Estimates, from a fitted model

Columns: ML-estimated c-axis lattice constant [angstroms]; ML-estimated point of fusion [K]; ML-estimated highest Raman-active frequency [cm⁻¹]; ML-estimated room-temperature thermal conductivity [W/(m K)]
CsK$_2$TmP$_2$O$_8$ (#164) = 8.61 1548 1100 1.40
BaCu$_2$Si$_{0.6}$Ge$_{1.4}$ (#139) = 11.52 1307 280 32.2
Bi$_{1.2}$Ga$_{0.8}$Te$_3$ (#166) = 31.68 848 170 0.82
Tm26Mn8In9 (P4/mbm) = 7.17 1364 210 1.46
TiRuAs (P-62m) = 3.403 1892 320 5.6
Tl$_2$HgGeS$_{1.2}$Te$_{2.8}$ (#121) = 7.18 813 310 0.352
Ga$_{2.328}$Fe$_{1.988}$Ge$_{0.4104}$P$_{0.2736}$ (#164) = 6.80 1163 390 2.47
Y$_2$Ni$_{1.786}$Rh$_{0.114}$Mg (#127) = 4.537 1144 240 14.6